Estimated by a model fitted to DFT

{"compound": "CuAl2-type Ta2Si(112)/Cu3Au(111) interface", "method": "ML-estimated r2SCAN+rVV10", "remark": "this method has passed no lab check, and failed one on pairs that react", "work of separation [J/m²]": 3.24}
{"compound": "hexagonal AlN(10-10) deposited on rhombohedral SrNiF6(10-10)", "method": "ML-estimated r2SCAN+rVV10", "work of separation [J/m²]": 1.66}
{"compound": "β-NaFeO2-type MgSiN2(100)/Ta(110) interface", "method": "ML-estimated r2SCAN+rVV10", "remark": "this method failed its lab check", "work of separation [J/m²]": 2.73}
{"compound": "tetragonal MoSi2(001) deposited on face-centered cubic Al(100)", "method": "ML-estimated r2SCAN+rVV10", "work of separation [J/m²]": 2.36}